Estimates for ideal, clean interfaces

crystal & method & remark & work of separation [J/m²] \\
\hline
P63/mmc Hf2S(10-12) on Fd-3m ScNi2(100) & ML-r2SCAN+rVV10 & - & 3.9 \\
R-3m Bi(0001) on P-3m1 Sm2O2S(01-11) & ML-r2SCAN+rVV10 & this method failed a lab check: work of separation & 0.3 \\
I41/amd Sn(110) on Pm-3m CsCl(100) & ML-r2SCAN+rVV10 & this method failed a lab check: work of separation & 0.2 \\
Fm-3m Au(111) on P6/mmm YGa2(10-11) & ML-r2SCAN+rVV10 & - & 2.5 \\
P4/nmm NaMgAs (001) covered by Pm$\bar{3}$m Na$_{3}$OCl (100) & ML-r2SCAN+rVV10 & - & 1 \\
Fm-3m Au(111) on Fm-3m NdSb(100) & ML-r2SCAN+rVV10 & - & 1.6 \\
Pmc2$_{1}$ AlGaN$_{2}$ (100) [wurtzite (11-20)] covered by P6$_{3}$/mmc Ti$_{2}$GaC (0001) & ML-r2SCAN+rVV10 & this method failed a lab check: work of separation & 3.6 \\
P42/mnm IrO2(110) on P63/mmc Li3As(10-10) & ML-r2SCAN+rVV10 & this method failed a lab check: work of separation & 1.9 \\